crystal  space group  method  refractive index at long wavelengths
LaCuNb2O7Cl  Pbam  ML-r²SCAN shifted to the HSE06 gap  2.12
NaLiTaNbO6  Fd-3m  ML-r²SCAN shifted to the HSE06 gap  2.12
Cs2NaBiF6  Fm-3m  ML-r²SCAN shifted to the HSE06 gap  1.589
NaLi3Mo2O8  P1  ML-r²SCAN shifted to the HSE06 gap  1.82
C20H19Br  P-1  ML-r²SCAN+rVV10 shifted to the HSE06 gap  1.82
BaCrO4  P21/c  ML-r²SCAN shifted to the HSE06 gap  2.01
SrK2PbF8  Pmmm  ML-r²SCAN shifted to the HSE06 gap  1.500
Mn13Tl4Sb2Hf2O28  C2/m  ML-r²SCAN+U shifted to the HSE06 gap  2.06
Ce2(SeO4)3  C2/c  ML-r²SCAN shifted to the HSE06 gap  1.69
Mg4Te3O11(TeO3)  P-1  ML-r²SCAN shifted to the HSE06 gap  1.91
Cs3RbF4  Cmmm  ML-r²SCAN shifted to the HSE06 gap + spin-orbit coupling  1.496
Cu2InTaO4  Ama2  ML-r²SCAN shifted to the HSE06 gap  2.47